| Crystal | Symmetry | Method | Result |
|---|---|---|---|
| S3 Zn2 | I41/amd | ML-r2SCAN+rVV10 | hole mass 1.06 m_e |
| As6 Be9 Hg1 K2 N2 Rb2 | R-3m | ML-r2SCAN+rVV10 | hole mass 0.48 m_e |
| Ac1 Cs2 O6 Pu1 | Fm-3m | ML-r2SCAN+U | hole mass 2.73 m_e |
| In4 S4 Si1 | Cc | ML-r2SCAN+rVV10 | hole mass 0.71 m_e |
| Ce1 Rb1 Te3 Zn1 | Cmcm | ML-r2SCAN+rVV10 | hole mass 10.8 m_e |
| Ca1 F1 Mg1 Nb1 O4 | C2/c | ML-DFT-r2SCAN | hole mass 5.5 m_e |
| Cl4 Cs2 O2 Os1 | I4/mmm | ML-r2SCAN+rVV10 | hole mass 3.7 m_e |
| Gd2 O9 Si3 | P63/m | ML-DFT-r2SCAN | hole mass 3.20 m_e |
| Pd1 Se1 Si1 | P213 | ML-DFT-r2SCAN | hole mass 0.34 m_e |
| Ce1 Na2 O12 Ta3 | R-3m | ML-DFT-r2SCAN | hole mass 2.95 m_e |
| Ir1 Na1 O6 Rb2 | Fm-3m | ML-DFT-r2SCAN | hole mass 5.0 m_e |
| CaZn5S6 | C2/m | ML-DFT-r2SCAN | hole mass 0.88 m_e |
| Na3Sr3Ti3In3RhO18 | P-1 | ML-DFT-r2SCAN | hole mass 4.1 m_e |
| FeTiTe | F-43m | ML-r2SCAN+rVV10 | hole mass 1.42 m_e |
| C10H9Br4N3Pt | P21/m | ML-r2SCAN+rVV10 | hole mass 3.7 m_e |
| Gd1 O13 Rb2 Sb3 Sc4 | C2/c | ML-r2SCAN+rVV10 | hole mass 2.65 m_e |
| Be4 Na1 P3 | P4/mmm | ML-DFT-r2SCAN | hole mass 0.53 m_e |
| Cs2 Cu3 F12 Hf1 | R-3m | ML-DFT-r2SCAN | hole mass 10.0 m_e |
| CaH3SBr3 | Cm | ML-r2SCAN+rVV10 | hole mass 2.78 m_e |
| As1 K2 P2 | Fmmm | ML-HSE06 with spin-orbit coupling where it matters, averaged at 300 K, over all directions | mean hole mass in HSE06 0.63 mₑ |
| Na2Ca3AgF9 | Pna21 | ML-DFT-r2SCAN | hole mass 24.6 m_e |
| Cr1 F7 Sn1 | Imma | ML-r2SCAN+U | hole mass 19.4 m_e |
| Ba1 Sb1 Te1 | Pnma | ML-r2SCAN+rVV10 | hole mass 0.69 m_e |
| Ca11CdB12O30 | Cm | ML-DFT-r2SCAN | hole mass 7.7 m_e |
| Na2(NH3)H2 | Cm | ML-r2SCAN+rVV10 | hole mass 2.27 m_e |
| Y3ScGa12Te24 | Cm | ML-HSE06 with spin–orbit coupling | hole mass 0.76 m_e |
| C26H8F2P4Se4 | C2/c | ML-r2SCAN+rVV10 | hole mass 3.12 m_e |
| Li2AuSbS4 | Pmn21 | ML-DFT-r2SCAN | hole mass 1.35 m_e |
| Mo1 O4 Rh1 | I41md | ML-r2SCAN+U | hole mass 1.68 m_e |
| C10H9CuN2O8 | P-1 | ML-r2SCAN+rVV10 | hole mass 13.0 m_e |
| As2 Cs2 S6 U1 | C2/m | ML-r2SCAN+rVV10 | hole mass 5.3 m_e |
| RbZn4(PO4)3 | Pccn | ML-DFT-r2SCAN | hole mass 8.4 m_e |